an ML model of a dielectric-dependent hybrid with spin–orbit coupling gives the Sr0.5Pb0.5TiO3–AgTaO3 heterointerface on NaNbO3(001) (remark: this method failed a lab check) a CBO (second layer − the first layer) of 0.15 eV.